According to ML-r2SCAN+rVV10, ZnAg2F6 in P-1 (remark: without LO-TO splitting) has a highest zone-center phonon frequency of 476 cm-1.